Machine-learning estimates, not calculations

According to ML-predicted r2SCAN+rVV10, tetragonal TiGa3(101) with an oP10-CrB4(001) overlayer has a work per unit area to separate the interface into two free surfaces of 3.64 J m⁻².

According to ML-predicted r2SCAN+rVV10, orthorhombic BeSiN2(010) with a cubic Ca3BiN(110) overlayer has a work per unit area to separate the interface into two free surfaces of 1.11 J m⁻².